Crystal  Space group  Functional  Result
orthorhombic Lu2Pd9Mg (010) surface  Cmmm, orthorhombic  ML-r2SCAN meta-GGA  surface energy per unit area 1.46 J m-2
NaKBeF4  I-4  ML-r2SCAN meta-GGA  E_f -3.29 eV per atom